These calculated values have been blurred a little, so none is exact.

Approximate r2SCAN puts the migration barrier in all three dimensions for Au migration by the interstitial mechanism in Y2O3 (Ia-3, bixbyite, charge -1) at 1.5 eV.
For the E_m along [0 0 1] of Fe migration by the interstitial mechanism in GeO2 (P42/mnm, rutile, charge +3, unpaired electrons: 1) (remark: By the program's test, r2SCAN's top is a crossing of two electronic states, and not a smooth saddle; If the spin changes on the way, to 3 unpaired electrons, the barrier in r2SCAN in the smaller cell could be as low as 1.03 eV; If the spin changes on the way, to 5 unpaired electrons, the barrier in r2SCAN could be as low as 0.42 eV; In HSE06 the form with 5 unpaired electrons is 0.19 eV lower, and its own barrier is 0.32 eV), approximate HSE06 yields 1.4 eV.
With exchange and correlation described by approximate r2SCAN, the migration barrier in all three dimensions for the tantalum–vacancy pair moving on the zirconium sublattice in rock-salt zirconium mononitride is about 3.9 eV.
Q: What is the approximate r2SCAN migration barrier in all three dimensions for interstitial silicon (Si_i) diffusion in diamond-cubic carbon (q=0, unpaired electrons: 2) (remark: If the spin changes on the way, to 0 unpaired electrons, the barrier in r2SCAN could be as low as 4.75 eV; If the spin changes on the way, to 0 unpaired electrons, the barrier in HSE06 could be as low as 4.83 eV, or lower if opposite spins part)? A: 6.86 eV.
We consider Be migration by the interstitial mechanism in ZrO2 (P21/c, monoclinic, charge +2), for which the approximate r2SCAN E_m along [0 0 1] is about 0.73 eV.
Note that the approximate r2SCAN migration energy barrier E_m parallel to the (0 0 1) plane for N migration by the vacancy mechanism in LiTaO3 (R3c, rhombohedral, on O's site, paired with a vacancy of O, charge +1) is 2.2 eV.
